## Nb4SnTe2Ru (P3m1)
ML-DFT (r2SCAN) results
interband ε_2 at 3 eV: 17.8

## Rh-Pd-Zn compound RhPd4Zn5 (P4/mmm)
ML-DFT (r2SCAN) results
interband ε_2 at 3 eV: 9.0